ML-r2SCAN gives La2Au4Al3Sn in No. 65 an interband imaginary permittivity ε″ at 3 eV of 10.4.
ML-r2SCAN gives NaGdPd6O8 in No. 200 an interband imaginary permittivity ε″ at 3 eV of 8.2.
ML-r²SCAN+rVV10 gives AgAlTe2 in No. 160 an interband imaginary permittivity ε″ at 3 eV of 6.33.
ML-r2SCAN predicts that SnWMo2 in P4/mmm has an interband imaginary permittivity ε″ at 3 eV of 25.6.
ML-r2SCAN gives Ba2Pd4ZnSn3 in P-4m2 an interband imaginary permittivity ε″ at 3 eV of 6.32.
ML-r2SCAN predicts that Ag3In4Ga in No. 71 has an interband imaginary permittivity ε″ at 3 eV of 6.29.
ML-r2SCAN predicts that Ta2AuAlRh2Mg2 in No. 115 has an interband imaginary permittivity ε″ at 3 eV of 15.7.
ML-r2SCAN predicts that Ir2Ga in No. 189 has an interband imaginary permittivity ε″ at 3 eV of 17.3.
ML-r2SCAN gives Ca5Ru3Al2 in No. 199 an interband imaginary permittivity ε″ at 3 eV of 10.4.
ML-r2SCAN gives Ni8VGe2 in No. 12 an interband imaginary permittivity ε″ at 3 eV of 14.4.
ML-r²SCAN+rVV10 predicts that BaLa5Al2O2 in No. 123 has an interband imaginary permittivity ε″ at 3 eV of 7.16.
ML-r2SCAN predicts that Ca2ZnPd4Sb3 in No. 115 has an interband imaginary permittivity ε″ at 3 eV of 6.47.
ML-r2SCAN predicts that Mg2Ru3Sb in Cmmm has an interband imaginary permittivity ε″ at 3 eV of 12.0.
ML-r2SCAN predicts that MnAl4Pt in No. 65 has an interband imaginary permittivity ε″ at 3 eV of 19.1.
ML-r2SCAN gives Sr2Ru3CoGe4 in No. 38 an interband imaginary permittivity ε″ at 3 eV of 10.6.
ML-r2SCAN gives Mg6CuAu in No. 187 an interband imaginary permittivity ε″ at 3 eV of 5.47.
ML-r²SCAN+rVV10 predicts that Ti7V2S13 in No. 12 has an interband imaginary permittivity ε″ at 3 eV of 6.52.
ML-r2SCAN predicts that In6Ga7 in No. 166 has an interband imaginary permittivity ε″ at 3 eV of 4.66.
ML-r2SCAN predicts that CaPdZn2Ga in No. 63 has an interband imaginary permittivity ε″ at 3 eV of 6.36.
ML-r2SCAN predicts that Pt3Ag2Sn4 in P-3m1 has an interband imaginary permittivity ε″ at 3 eV of 11.3.
ML-r2SCAN predicts that TaWSi2 in No. 123 has an interband imaginary permittivity ε″ at 3 eV of 14.7.
ML-r2SCAN gives RhAl2Si2 in No. 12 an interband imaginary permittivity ε″ at 3 eV of 22.2.
ML-r2SCAN gives LaIn2Co2Pd2Au in No. 216 an interband imaginary permittivity ε″ at 3 eV of 10.0.
ML-r2SCAN gives P2Au3Cd6 in No. 65 an interband imaginary permittivity ε″ at 3 eV of 15.0.